# Approximate values from a learned model for known or invented materials

| formula | space group | system | theory | remark | result |
|---|---|---|---|---|---|
| Lu3Tl on top of SiO2 | - | - | ML-r2SCAN | a learned potential made the glass | unrelaxed work of separation 2.5 J/m² |
| ordered Sn0.5Ge0.5Te | Pnma | As(Te) | ML-r2SCAN+rVV10 with HSE06 band edges | further charges may be stable | (−/0) acceptor level above the valence band 0.0 eV |
| NaLaTa2O7 | Cmc21 | La vacancy hopping, ion charge: 2, path: the easiest | ML-HSE06 on a learned potential's paths | - | migration energy ΔE_m 3.1 eV |
| a-P27Te49Se24 | - | - | ML-r2SCAN+rVV10 | a learned potential made the glass | formation energy relative to the pure elements 0.1 eV per atom |
| FeNiGe(011) surface | Cmcm | - | ML-r2SCAN | - | surface energy per unit area 1.4 J/m² |
| Li4Sc3Ti5O16 | Cm | neutral Vac(O), O-rich conditions | ML-r2SCAN+U | - | energy of formation 6.0 eV |
| Ba2Ca(BO3)2 | C2/m | La on Ba's site, in the growth that favours it most | ML-r2SCAN with HSE06 band edges | further charges may be stable | energy of defect formation with the Fermi level at the gap centre -0.6 eV |
| Zr6Bi2Te4Se15S5 | P-1 | - | ML-r2SCAN+rVV10 | - | B_0 28 GPa |